Output of a DFT surrogate for known or invented materials

- tetragonal TaHf₃ in #139: ML-DFT-PBEsol shear modulus 54 GPa
- P31c Si3N4(10-10) on P63mc BeO(11-20): ML-r²SCAN+rVV10 with HSE06 band edges valence offset (film less substrate) 2.69 eV
- monoclinic ZrSn₈P₂(001) surface in #12: ML-RPBE adsorption energy of C by RPBE 3.84 eV
- Ru3Ni7Bi4 in C2/m: ML-DFT-HSE06 predicted band gap 0.00 eV
- Si₀.₀₆₂₅Ge₀.₈₄₃₇₅Sn₀.₀₉₃₇₅/InₓGa₁₋ₓP (x = 0.625) heterojunction, (110) orientation, at the in-plane lattice constant of Ge: ML-HSE06 + spin-orbit coupling (remark: this method failed a lab check) electron barrier from the first layer into the second 0.22 eV
- orthorhombic Ga₂SnGeS₆ in #43, native Ga interstitial: ML-r²SCAN+rVV10 with HSE06 band edges (remark: further charges may be stable) transition level above valence band (+1/0) 1.93 eV
- FeAuO2 in R-3m: ML-DFT-r2SCAN static dielectric constant 19.4
- orthorhombic Cs₆RaCl₈ in #67: ML-r²SCAN+rVV10 electron effective mass 0.46 m_e
- AlGaAs₂(001) with a Ca₅Ge₃ overlayer: ML-DFT-r2SCAN interface energy -0.59 J/m²
- monoclinic GdSbO₃ in #7: ML-r²SCAN+D4 static dielectric constant 13.4
- orthorhombic SiGe₂Te₂MoAu₂O₁₆(210) surface in #25: ML-RPBE adsorption energy of H by RPBE -1.29 eV
- Ga₂AsSb(110) with a HfNi₂Si₂ overlayer: ML-DFT-r2SCAN interface energy 1.13 J/m²